Calculated results with some random noise added

The In_Hf-H_i complex in monoclinic HfO2 was studied in approximate HSE06, where its energy lowering upon pairing, In_Hf(0) + H_i(+1) → In_Hf–H_i(+1) equals 0.3 eV. Li on Zn's site next to Mg on Zn's site in crystalline InGaZnO4, with Ga and Zn ordered in rows was studied in approximate HSE06, where its neutral complex dissociation energy equals 0.43 eV.